Approximate values from a learned model for known or invented materials (not calculations)

| compound | space group | system | theory | remark | result |
|---|---|---|---|---|---|
| CdGa4Sb4Se | Cmmm, No. 65 | neutral Ga monovacancy (V_Ga), Ga-rich | ML-r2SCAN+rVV10 | - | defect formation energy 1.89 eV |
| a-HfO2 with a crystalline Nb3AlN4 metal gate, with 4.5 interfacial O atoms per nm² | - | - | ML-DFT-r2SCAN | a learned potential made the glass | unrelaxed work of separation 4.97 J/m² |